La3Fe3AgPd16W9 in #123 / ML-DFT-r2SCAN / reflectivity for light of wavelength 550 nm: 57 %
SrLaMg4Au4 in #63 / ML-DFT-r2SCAN / reflectivity for light of wavelength 550 nm: 67 %
BaIn3Bi4 in #12 / ML-r²SCAN+rVV10 / reflectivity for light of wavelength 550 nm: 66 %
LaCo4Sn2Ge4 in I-42m / ML-DFT-r2SCAN / reflectivity for light of wavelength 550 nm: 54 %
ZrNi3Zn2 in #164 / ML-DFT-r2SCAN / reflectivity for light of wavelength 550 nm: 51 %
AlCr2Zn9 in #123 / ML-DFT-r2SCAN / reflectivity for light of wavelength 550 nm: 65 %
Y2Rh2Al3 in #12 / ML-DFT-r2SCAN / reflectivity for light of wavelength 550 nm: 48 %
Mg4Zr5MnOs5Rh3 in #160 / ML-DFT-r2SCAN / reflectivity for light of wavelength 550 nm: 51 %
La2HfMg6Rh2 in #99 / ML-DFT-r2SCAN / reflectivity for light of wavelength 550 nm: 60 %
La6ZnIn5 in #65 / ML-DFT-r2SCAN / reflectivity for light of wavelength 550 nm: 59 %
MgZrPt4Zn2 in #123 / ML-DFT-r2SCAN / reflectivity for light of wavelength 550 nm: 52 %
LaRhAl2 in Cmcm / ML-DFT-r2SCAN / reflectivity for light of wavelength 550 nm: 51 %